Estimated by a model fitted to DFT

- 4H-SiC, vacancy on the Si site beside a Pd_Si substitution: surrogate HSE06 binding energy when E_F lies at the conduction band's bottom -1.27 eV
- β-Ga2O3 (C2/m), phosphorus substituting for oxygen beside beryllium at a gallium site: surrogate HSE06 binding energy of the -2 complex -0.49 eV
- tungstenite (WS2) (P63/mmc), nearest-neighbour configuration of an extra C atom between lattice sites and a single Se atom replacing S: ML-estimated HSE06 binding energy (attraction positive) for Se_S(0) + C_i(+2) → Se_S–C_i(+2) 0.06 eV
- CuAu-I ordered InGaAs2 (P-4m2), Hf_In substitution paired with Y at an In site, an ordered alloy: ML-predicted HSE06 neutral binding energy 0.01 eV